Estimates for ideal, clean interfaces

Crystal & Functional & Remark & Ideal work of separation [J/m2] \\
\hline
Fm-3m Cu(100) on P-3m1 Sm2O2S(01-11) & ML-r²SCAN+rVV10 & this method failed a lab check: work of separation & 1.07 \\
Pm-3m MgAu(111) on R-3m RbDyS2(10-14) & ML-r²SCAN+rVV10 & this method failed a lab check: work of separation & 1.04 \\
film of Bi$_{4}$Se$_{3}$(0001) on Bi$_{3}$Se$_{4}$(0001) & ML-r²SCAN+rVV10 & - & 0.39 \\
Pbam Pb3O4(100) on P-6m2 InSe(0001) & ML-r²SCAN+rVV10 & - & 0.25 \\
film of tantalum carbide (100) on palladium sulfide (001) & ML-r²SCAN+rVV10 & this method failed a lab check: work of separation & 1.83 \\
Cmcm Nb2B3(010) on Cmcm TaB(001) & ML-r²SCAN+rVV10 & - & 4.83 \\
silver(111) deposited on Mo-terminated rhombohedral MoB2-type molybdenum diboride (0001) & ML-r²SCAN+rVV10 & this method has passed no lab check, and failed one on pairs that react & 3.04 \\
I4/mmm Pt2Si(101) on R-3m Ba2PCl(01-12) & ML-r²SCAN+rVV10 & this method failed a lab check: work of separation & 0.73 \\
film of LaMg$_{3}$(111) on V$_{3}$S(101) & ML-r²SCAN+rVV10 & - & 2.42 \\
film of diyttrium carbide (0001) on Cu$_{3}$VS$_{4}$(110) & ML-r²SCAN+rVV10 & this method failed a lab check: work of separation & 2.22 \\
film of titanium(10$\bar{1}$0) on Pt$_{3}$Ge(211) & ML-r²SCAN+rVV10 & - & 5.74 \\
film of V$_{3}$Sb(100) on titanium monosilicide (210) & ML-r²SCAN+rVV10 & - & 3.65 \\